{"formula": "Tl2Cr2AgRuF12", "sg": "Fm-3m", "case": "at 300 K", "xc": "ML-r2SCAN+U", "lattice thermal conductivity without isotope scattering [W/(m K)]": 0.76}
{"formula": "VCr3O6", "sg": "R3", "case": "evaluated at temperature T = 300 K", "xc": "ML-r2SCAN+U", "lattice thermal conductivity without isotope scattering [W/(m K)]": 27.7}
{"formula": "Y2ZnGa2O7", "sg": "Pnnm", "case": "at 300 K", "xc": "ML-r²SCAN", "lattice thermal conductivity without isotope scattering [W/(m K)]": 4.2}
{"formula": "chalcopyrite BeGeP2", "xc": "ML-r²SCAN", "isotopically pure average lattice thermal conductivity at 300 K (r2SCAN, BTE) [W/(m K)]": 78}
{"formula": "K2PbI6O18", "sg": "R-3", "case": "evaluated at temperature T = 300 K", "xc": "ML-r²SCAN", "lattice thermal conductivity without isotope scattering [W/(m K)]": 0.96}
{"formula": "Al3Sr3SbSi2O14", "sg": "P321", "case": "evaluated at temperature T = 300 K", "xc": "ML-r2SCAN+U", "lattice thermal conductivity without isotope scattering [W/(m K)]": 2.83}
{"formula": "Ag2TeF6", "sg": "P42/mnm", "case": "evaluated at temperature T = 300 K", "xc": "ML-r²SCAN", "lattice thermal conductivity without isotope scattering [W/(m K)]": 0.70}
{"formula": "Dy2Ge2O7 (dysprosium digermanate)", "sg": "Fd-3m", "case": "evaluated at temperature T = 300 K", "xc": "ML-r²SCAN", "lattice thermal conductivity without isotope scattering [W/(m K)]": 6.1}